A fitted model's guesses for known or invented materials.

Compound  Space group  Method  Mean sound velocity vm [km/s]
Ca4N2Sn  R-3m  ML-r2SCAN+rVV10  3.16
tetragonal Sn2Zr  I4/mcm  ML-r2SCAN  2.90